Learned estimates of DFT results for known or invented materials (not calculations):

ML-r2SCAN meta-GGA run on YPt2–InAs(110) interface finished: energy per unit interface area = 0.37 J/m2
ML-r²SCAN+rVV10 run on P63/m Nb3S4(10-10) on P42/nmc HfO2(101) (remark: this method failed a lab check) finished: interfacial work of separation = 1.31 J/m2
ML-r²SCAN+rVV10 with HSE06 band edges run on R-3m LaCuO2(11-20) on Fd-3m Si(100), fit 2 finished: Ev(LaCuO2) - Ev(Si) = -1.92 eV
ML-r²SCAN with HSE06 band edges run on HfW2 on SiGe(110) (remark: this method failed a lab check) finished: Schottky barrier Φn = 0.53 eV
ML-HSE06 hybrid DFT run on C16H15Cl2NO2S in #1 finished: predicted energy band gap = 4.27 eV
ML-HSE06+SOC run on junction between GaSb and Zn0.1875Cd0.25Mg0.5625S0.4375Se0.1875Te0.375, strained to MgS0.3125Te0.6875 (110) (remark: this method failed a lab check) finished: Ec(Zn0.1875Cd0.25Mg0.5625S0.4375Se0.1875Te0.375) - Ec(GaSb) = 0.01 eV
ML-r2SCAN meta-GGA run on B26.7Si6.2W3.7O63.4 glass (remark: a learned potential made the glass) finished: static relative permittivity εr = 4.22
ML-r2SCAN meta-GGA run on solid solution of antimony in nickel at a temperature of 850 K finished: grain boundary segregation free energy = -0.72 eV
ML-r²SCAN+U run on Ba5W2O10 in Cc (remark: without LO-TO splitting) finished: highest Γ-point phonon frequency = 790 1/cm
ML-r2SCAN meta-GGA run on Ti5Cr8Fe4W2Au in #123 finished: ωp = 3.07 eV
ML-r²SCAN+rVV10 run on Sb3Se7 glass (remark: a learned potential made the glass) finished: E_form = -0.11 eV per atom
ML-r²SCAN+rVV10 with HSE06 band edges run on Mg3TeSe2 in #9, N substituting for Se (remark: further charges may be stable) finished: transition level ε(0/+1) measured from the VBM = 0.26 eV
ML-r2SCAN meta-GGA run on K2SrZn2H8 in #166 finished: CBM effective mass = 0.67 m0
ML-HSE06 on a learned potential's paths run on Ca2MnSb2 in Cmc21, Mn migration by the vacancy mechanism, charge: 2, path: the easiest finished: migration barrier = 0.98 eV
ML-r2SCAN meta-GGA run on ZnHfN2 (0001) in #166 finished: ionisation energy = 4.58 eV
ML-r²SCAN with HSE06 band edges run on CZGeSe in #121, Ru substituting for Cu, under the most favorable growth conditions for the defect (remark: further charges may be stable) finished: formation energy with the Fermi level at midgap = 2.39 eV
ML-r²SCAN+rVV10 run on K2NaBr3 in #62 finished: CBM effective mass = 0.37 m0
ML-r²SCAN on a learned potential's paths run on RaTiO3 in #160, vacancy-mediated Ra self-diffusion, ion charge: 2, path: the easiest finished: migration barrier = 4.05 eV
ML-r2SCAN meta-GGA run on SrCF in #12 finished: shear modulus G = 20.1 GPa
ML-r2SCAN meta-GGA run on Pd3Ni on a-ZrO2 (remark: a learned potential made the glass; this method failed a lab check) finished: effective gate work function φm,eff = 4.81 eV
ML-r2SCAN meta-GGA run on InV7O19 in P-6c2 finished: orientation-averaged linear expansion coefficient α(300 K) = 6.3 ×10⁻⁶ K⁻¹
ML-HSEsol run on La3AgSiS7 in P1 finished: total (electronic + ionic) dielectric constant = 15.1
ML-DD-RSH-CAM run on Ga4Sb3As in #215, H interstitial (remark: further charges may be stable) finished: transition level ε(0/+1) measured from the VBM = 0.47 eV
ML-r2SCAN meta-GGA run on BaTbFeCoSi4 (100) in #11 finished: workfunction = 2.20 eV